a-Si₀.₅₇La₀.₄₃O₁.₇₈ was studied in ML-DFT (r2SCAN) (remark: a learned potential made the glass), where its predicted gap with tail states equals 4.57 eV.
Within ML-DFT (r2SCAN), KAsO₃ (potassium metaarsenate) (Pbcn) is found to have a mean lattice thermal conductivity with one isotope of each element at 300 K by the Boltzmann equation in r2SCAN of 0.97 W/(m K).